All values below are estimates from a machine-learned model of what the named method would give, not calculations or measurements. Some random noise has been added.

With the surrogate DFT (r2SCAN) functional, the work of separation (relaxed separated slabs minus the joined interface, per unit area, with the impurity on its preferred side) for Cu(111) deposited over 11.0 atoms of nitrogen per square nanometre on NiGe(111) (MnP type) (remark: not checked against measurements) works out to 0.8 J/m2.
Checked the surrogate hybrid DFT (HSE06) binding energy (positive if they attract) (between neutral defects) for Nb on Ge's site next to Re on Si's site in zinc-blende SiGe (F-43m, an ordered alloy) and got 2.48 eV.
As for a single lithium interstitial at the plane of contact between ZrH (relaxed from COD 1540981) and Si(110) (remark: an idealized interface), the energy of segregation (dopant at the optimal interface site minus dopant in the semiconductor) with surrogate DFT (r2SCAN) comes out at -0.6 eV.
Method: surrogate hybrid DFT (HSE06); property: complex binding energy for neutral pair from neutral constituents (> 0 is attractive); structure: Mg on C's site next to interstitial Li in C (Fd-3m); value: 4.8 eV.
System: the Zn(0001)/SiO2(100) (rutile structure) interface with an amount of aluminum equivalent to 0.50 ML (remark: not checked against measurements); functional: surrogate DFT (r2SCAN); interfacial work of separation (both surfaces relaxed, impurity retained by the one that binds it more strongly): 0.47 J/m2.
The surrogate DFT (r2SCAN) number for the relaxed work of adhesion of Cu(111) on Ta-terminated Ta2N(0001) (ε-Fe2N type) with an amount of fluorine equivalent to 0.15 ML where the two meet (remark: not checked against measurements) is about 2.41 J/m2.
At the surrogate DFT (r2SCAN) level, the segregation energy (dopant energy at the best interface site minus that inside the semiconductor) for palladium at an interstitial site sitting between the Mo2N film and the Ge(001) surface (remark: an idealized interface) is -0.7 eV.
For the H_i defect at the plane of contact between Pt (fcc) and Ge(110) (remark: an idealized interface), the segregation energy per dopant atom expected from surrogate DFT (r2SCAN) is -1.34 eV.
As for TiAl(101) bonded to La2SiO5(-101) (X1 oxyorthosilicate type) with 9.7 atoms of hydrogen per square nanometre in between (remark: this method failed a lab check: a work of adhesion's change between two substrates), the separation energy per unit area (after relaxation, impurity kept on the side that minimizes the energy) with surrogate r²SCAN+rVV10 comes out at 0.73 J/m2.
Estimated segregation energy (dopant energy at the best interface site minus that inside the semiconductor) for zinc on a host lattice site at the ScRh3/Si(110) interface (remark: an idealized interface) (surrogate DFT (r2SCAN)): -2.1 eV.
Within surrogate hybrid DFT (HSE06), the pair binding energy (> 0 is attractive) for neutral defects for N on Ge's site next to O on Ge's site in zinc-blende SiGe (F-43m, an ordered alloy) comes to about 0.67 eV.
Density functional theory with surrogate hybrid DFT (HSE06) puts the trap binding energy (last interstitial only, all species neutral, positive if trapped) for a single chromium interstitial trapped by a vacancy with four In on neighbouring lattice sites in diamond-cubic Ge at 1.61 eV.
With exchange and correlation described by surrogate hybrid DFT (HSE06), the binding energy (positive if they attract) (between neutral defects) for a Nb–Zn defect pair (NbGe–ZnGe) in germanium (Ge) is 0.81 eV.
The surrogate hybrid DFT (HSE06) data give the interstitial detachment energy (cost of moving the added interstitial far from the cluster, all species neutral) for a vacancy whose nearest neighbours include four P in diamond cubic Si after capturing an extra sulfur atom between lattice sites as 1.32 eV.
Result for Cu(111) on Ru-terminated RuSi(111) (caesium chloride type) with nitrogen at 8.8 atoms per nm² trapped beneath the film (remark: this method has passed no lab check, and failed one on pairs that react), surrogate r²SCAN+rVV10 level, relaxed film-substrate work of separation: about 2.00 J/m2.
